Surrogate-model predictions

zinc-blende SiGe [F-43m], Ni on Ge's site next to interstitial C, an ordered alloy / ML-estimated HSE06 hybrid DFT / pair binding energy for neutral pair from neutral constituents (positive = bound): 1.4 eV
beta-gallia [C2/m, no. 12], Ga-site In paired with Ga-site Sr / ML-HSE06 hybrid DFT / pair binding energy for (In_Ga–Sr_Ga)⁺ from In_Ga⁰ + Sr_Ga⁺ (positive = bound): 0.02 eV
C-type yttrium(III) oxide, O-site C paired with Y-site Ga / ML-HSE06 hybrid DFT / pair binding energy for (C_O–Ga_Y)⁺ from C_O⁺ + Ga_Y⁰ (positive = bound): 2.02 eV
4H-SiC [P63mc], O on C's site next to interstitial Co / ML-predicted HSE06 hybrid DFT (remark: shallow levels aren't counted) / acceptor ionization energy (0/-): 3.1 eV
monoclinic ZrO2 [P21/c], Ga on Zr's site next to W on Zr's site / ML-predicted HSE06 hybrid DFT / pair binding energy for (Ga_Zr–W_Zr)³⁻ from Ga_Zr⁻ + W_Zr⁻ + e⁻ (positive = bound): 0.01 eV
cobalt disilicide [Fm3̄m, no. 225], V_Si-mediated W_Si diffusion, fluorite-type / ML-predicted r2SCAN meta-GGA / migration barrier: 2.35 eV
HfO2 [Pca21], Mg on Hf's site next to Nb on Hf's site / surrogate HSE06 hybrid DFT (remark: shallow levels aren't counted) / charge-state transition level (2-/3-) referenced to the VBM: 4.9 eV
B1 magnesia, O-site N paired with the Cl interstitial / ML-HSE06 hybrid DFT / pair binding energy for (N_O–Clᵢ)⁺ from N_O⁰ + Clᵢ⁺ (positive = bound): 1.06 eV
2H-tungsten(IV) selenide, Se-site Cl paired with W-site K / ML-predicted HSE06 hybrid DFT (remark: shallow levels aren't counted) / charge-state transition level (+/0) referenced to the VBM: 0.03 eV
diamond (carbon), substitutional O paired with a C self-interstitial / surrogate HSE06 hybrid DFT / pair binding energy for neutral pair from neutral constituents (positive = bound): 5.34 eV
zinc telluride [F4̄3m, no. 216], He hopping between interstitial positions, zinc-blende, q = +2 / ML-estimated HSE06 hybrid DFT / migration barrier: 0.8 eV
wurtzite zinc(II) oxide, O-site Te paired with a vacancy on the Zn sublattice / estimated HSE06 hybrid DFT / pair binding energy for neutral pair from neutral constituents (positive = bound): 3.75 eV